Machine-learning estimates, not calculations

Q: What does estimated r²SCAN give for diffusion of interstitial Ni in diamond-cubic Si [Fd-3m] (q=+2)?
A: The migration barrier is 0.65 eV.

Task: estimate the surrogate HSE06 result for vacancy-assisted diffusion of substitutional Ca on C sites in 4H-SiC [P6_3mc] (q=0).
Answer: migration barrier 4.31 eV

Q: What does ML-predicted r²SCAN give for diffusion of interstitial Cl in hexagonal La2O3 [P-3m1] (q=+3)?
A: The migration barrier is 1.64 eV.

Task: estimate the ML-predicted HSE06 result for Fe migration by the vacancy mechanism in HfO2 [P21/c] (monoclinic, on Hf's site, paired with a vacancy of Hf, charge -3).
Answer: migration barrier 3.05 eV

Task: estimate the surrogate r²SCAN result for Ti migration by the vacancy mechanism in BAs [F-43m] (zinc-blende, on B's site, paired with a vacancy of B, charge -2).
Answer: migration barrier 3.65 eV

Q: What does ML-HSE06 give for S migration by the vacancy mechanism in Sc2O3 [Ia-3] (bixbyite, on O's site, paired with a vacancy of O, charge -2)?
A: The migration barrier is 3.38 eV.

Task: estimate the surrogate r²SCAN result for diffusion of interstitial W in zincblende ZnTe [F-43m] (q=0).
Answer: migration barrier 1.03 eV

Q: What does estimated r²SCAN give for diffusion of interstitial Ti in tetragonal SnO [P4/nmm] (q=+4)?
A: The migration barrier is 1.1 eV.

Q: What does surrogate r²SCAN give for vacancy-assisted diffusion of substitutional P on O sites in rocksalt MgO [Fm-3m] (q=+1)?
A: The migration barrier is 3.03 eV.

Task: estimate the ML-HSE06 result for diffusion of interstitial Ba in θ-Al2O3 [C2/m] (q=+2).
Answer: migration barrier 1.26 eV

Task: estimate the ML-predicted r²SCAN result for diffusion of interstitial Hf in fluorite-type CaF2 [Fm-3m] (q=+1).
Answer: migration barrier 1.64 eV

Task: estimate the ML-r²SCAN result for diffusion of interstitial Mn in tetragonal ZrO2 [P4_2/nmc] (q=+2).
Answer: migration barrier 2.12 eV

Task: estimate the ML-r²SCAN result for F migration by the interstitial mechanism in TiSi2 [Fddd] (C54).
Answer: migration barrier 0.92 eV

Q: What does ML-estimated HSE06 give for diffusion of interstitial Co in zincblende CdTe [F-43m] (q=+1)?
A: The migration barrier is 0.51 eV.

Q: What does ML-predicted r²SCAN give for Bi migration by the interstitial mechanism in Y2O3 [Ia-3] (bixbyite, charge +1)?
A: The migration barrier is 1.25 eV.

Task: estimate the surrogate r²SCAN result for Be migration by the interstitial mechanism in GaSb [F-43m] (zinc-blende, charge +2).
Answer: migration barrier 0.51 eV

Task: estimate the ML-estimated r²SCAN result for diffusion of interstitial Cu in zincblende GaP [F-43m] (q=+2).
Answer: migration barrier 0.66 eV

Q: What does surrogate HSE06 give for Cr migration by the interstitial mechanism in HfZrO4 [Pc] (ordered ferroelectric, charge +3)?
A: The migration barrier is 2.71 eV.

Task: estimate the estimated r²SCAN result for diffusion of interstitial Br in wurtzite BeO [P6_3mc] (q=-1).
Answer: migration barrier 1.92 eV

Q: What does ML-predicted r²SCAN give for diffusion of interstitial Zn in cuprite Cu2O [Pn-3m] (q=0)?
A: The migration barrier is 0.4 eV.

Q: What does estimated r²SCAN give for vacancy-assisted diffusion of substitutional Se on Rh sites in fcc Rh [Fm-3m]?
A: The migration barrier is 1.5 eV.

Q: What does estimated HSE06 give for diffusion of interstitial F in rutile TiO2 [P4_2/mnm] (q=+1)?
A: The migration barrier is 1.97 eV.

Q: What does ML-predicted r²SCAN give for diffusion of interstitial Pd in orthorhombic Si2N2O [Cmc2_1] (q=+2)?
A: The migration barrier is 0.67 eV.

Q: What does surrogate r²SCAN give for diffusion of interstitial Zr in zincblende ZnSe [F-43m] (q=+4)?
A: The migration barrier is 1.65 eV.